Estimates for ideal, clean interfaces

According to ML-r2SCAN+rVV10, cubic GeTe(110) grown on KAuO₂(001) has a work of separation of 0.28 J/m².

According to ML-r2SCAN+rVV10, I4/mmm TiAl3(001) on P63/mmc Cd(0001) has a work of separation of 2.06 J/m².

At the ML-r2SCAN+rVV10 level, Pt₃Si(111̄) grown on Co₂B(110) shows a work of separation of 4.16 J/m².

According to ML-r2SCAN+rVV10, LaCu₂(101̄1) grown on CaMg₂N₂(101̄1) (remark: this method failed a lab check: work of separation) has a work of separation of 1.11 J/m².

According to ML-r2SCAN+rVV10, the Ta(110)–monoclinic tungsten trioxide-type WO₃(1̄01) interface (remark: this method failed a lab check: a work of adhesion's change between two substrates) has a work of separation of 1.9 J/m².

At the ML-r2SCAN+rVV10 level, P63/mmc CrSb(10-10) on I-4 Zr3Te(110) shows a work of separation of 3.01 J/m².

According to ML-r2SCAN+rVV10, CoPt(001) grown on LaCuO₂(011̄2) (remark: this method failed a lab check: work of separation) has a work of separation of 1.6 J/m².

According to ML-r2SCAN+rVV10, Hf₃Al₃C₅(0001) grown on Zr₃Te(110) has a work of separation of 3.99 J/m².

At the ML-r2SCAN+rVV10 level, the Pb(001)–Al₂O₃(011̄2) (corundum type) interface (remark: this method failed a lab check: a work of adhesion's change between two substrates) shows a work of separation of 0.45 J/m².

At the ML-r2SCAN+rVV10 level, NbIr₃(100) grown on CuAl₂(101) shows a work of separation of 4.89 J/m².

According to ML-r2SCAN+rVV10, Rh(111) grown on RuAl₂(001) (remark: this method failed a lab check: work of separation) has a work of separation of 5 J/m².

According to ML-r2SCAN+rVV10, Pm-3n Nb3Ge(111) on P-6m2 InSe(0001) (remark: this method failed a lab check: work of separation) has a work of separation of 2.01 J/m².

At the ML-r2SCAN+rVV10 level, CuRhO₂(011̄2) grown on Mg₃NF₃(100) shows a work of separation of 1.78 J/m².

At the ML-r2SCAN+rVV10 level, Y₂BiO₂(103) grown on TaRu(101) shows a work of separation of 2.53 J/m².

According to ML-r2SCAN+rVV10, I-42d ZnSnAs2(100) on I-42d AgAlS2(101) has a work of separation of 0.7 J/m².

According to ML-r2SCAN+rVV10, SrTl(100) grown on CuInSe₂(101) (remark: this method failed a lab check: work of separation) has a work of separation of 1.73 J/m².